Estimates from a network trained on simulations for possibly hypothetical materials (not calculations).

formula & symmetry & functional & remark & predicted band gap [eV] \\
\hline
MgGaAlSe4 & P21, No. 4 & ML-G0W0 with spin-orbit coupling & - & 3.76 \\
BaMg2FeH8 & P-3m1, No. 164 & ML-HSE & - & 3.46 \\
Nd18Sc4Ge10C3 & C2/m & ML-HSE & 4f levels left out & 0.00 \\
LiPdIO6 & P-31c, No. 163 & ML-HSE & - & 3.47 \\
K7BaPa7As22 & P-3m1, No. 164 & ML-HSE06+D3 & - & 1.11 \\
C9H7IO2 & P1, No. 1 & ML-HSE & - & 3.80 \\
Sc15LaV16O64 & I-4m2 & ML-HSE & - & 4.23 \\
TlSnAsO6 & P312, No. 149 & ML-evGW0 & - & 2.48 \\
C16H14BrNO2 & P21, No. 4 & ML-HSE & - & 3.98 \\
Ag2HgSiTeS3 & Cm, No. 8 & ML-GW (G₀W₀@HSE06) & - & 1.38 \\
Ca15NbSi16O48 & Cm, No. 8 & ML-HSE & - & 2.27 \\
CsLaFeNb6I18 & P-31c & ML-HSE & - & 1.42 \\